## Na2AuSb in Cmcm, Ir on Na's site, in the growth that favours it most
ML-r²SCAN+rVV10 with HSE06 band edges results
remark: further charges may be stable
formation energy with Fermi level in mid gap: 2.08 eV

## monoclinic Cl9 K2 Nb3 in No. 12, N in an interstitial position (N_i)
an ML model of the study of a defect (r²SCAN+rVV10, against HSE06's band edges) results
remark: further charges may be stable
defect's formation energy in mid-gap, under the growth that favours it: 2.09 eV

## tetragonal Al1 Cu1 S4 Zn2 in No. 121, Li incorporated on the Zn sublattice (Li_Zn), at the allowed chemical potentials that minimize its formation energy
ML-r²SCAN with HSE06 band edges results
remark: further charges may be stable
formation energy with Fermi level in mid gap: -0.25 eV

## orthorhombic barium disilicide in No. 62, P incorporated on the Si sublattice (P_Si), at the allowed chemical potentials that minimize its formation energy
ML-r²SCAN with HSE06 band edges results
remark: further charges may be stable
formation energy with Fermi level in mid gap: 0.52 eV

## tetragonal bismuth vanadate in No. 88, Si incorporated on the vanadium sublattice (Si_V), at the allowed chemical potentials that minimize its formation energy
ML-r²SCAN with HSE06 band edges results
remark: further charges may be stable
formation energy with Fermi level in mid gap: 0.37 eV

## orthorhombic S1 Te4 Zn5 in No. 44, Sm incorporated on the Zn sublattice (Sm_Zn), at the allowed chemical potentials that minimize its formation energy
ML-r²SCAN+rVV10 with HSE06 band edges results
remark: further charges may be stable
formation energy with Fermi level in mid gap: 1.66 eV

## orthorhombic S3 Sc1 Y1 in No. 62, Ag incorporated on the Sc sublattice (Ag_Sc)
an ML model of the study of a defect (r²SCAN, against HSE06's band edges, with one trapped carrier's self-interaction removed) results
remark: further charges may be stable
defect's formation energy in mid-gap, under the growth that favours it: 0.76 eV

## orthorhombic Au2 Mg1 Si1 Te7 Tm2 in No. 38, Ag incorporated on the Au sublattice (Ag_Au), at the allowed chemical potentials that minimize its formation energy
ML-r²SCAN+rVV10 with HSE06 band edges results
remark: further charges may be stable
formation energy with Fermi level in mid gap: 0.03 eV

## orthorhombic Ba3 O1 Sb2 in No. 55, F incorporated on the O sublattice (F_O), at the allowed chemical potentials that minimize its formation energy
ML-r²SCAN+rVV10 with HSE06 band edges results
remark: further charges may be stable
formation energy with Fermi level in mid gap: 0.10 eV

## rhombohedral Ge2 Se1 Te1 in No. 160, H in an interstitial position (H_i), at the allowed chemical potentials that minimize its formation energy
ML-r²SCAN+rVV10 with HSE06 band edges results
remark: further charges may be stable
formation energy with Fermi level in mid gap: 0.78 eV

## CuZn2InS4 in I-42m, P on S's site
an ML model of the study of a defect (r²SCAN, against HSE06's band edges) results
remark: further charges may be stable
defect's formation energy in mid-gap, under the growth that favours it: 0.99 eV

## rhombohedral barium hexafluorogermanate in No. 166, Sm incorporated on the Ba sublattice (Sm_Ba), at the allowed chemical potentials that minimize its formation energy
ML-r²SCAN with HSE06 band edges results
remark: further charges may be stable
formation energy with Fermi level in mid gap: 0.20 eV

## Ga8SbAs7 in F-43m, C on Sb's site, in the growth that favours it most
ML-r²SCAN with HSE06 band edges results
remark: further charges may be stable
formation energy with Fermi level in mid gap: 0.96 eV

## LiCu2PS4 in Pmn21, interstitial B
an ML model of the study of a defect (r²SCAN, against HSE06's band edges) results
remark: further charges may be stable
defect's formation energy in mid-gap, under the growth that favours it: 3.41 eV

## K4Cu2Te2S in Pbcn, Ni on Cu's site
an ML model of the study of a defect (r²SCAN, against HSE06's band edges) results
remark: further charges may be stable
defect's formation energy in mid-gap, under the growth that favours it: 0.78 eV

## tetragonal Al1 Cu2 In1 S4 in No. 121, H in an interstitial position (H_i), at the allowed chemical potentials that minimize its formation energy
ML-r²SCAN with HSE06 band edges results
remark: further charges may be stable
formation energy with Fermi level in mid gap: 1.71 eV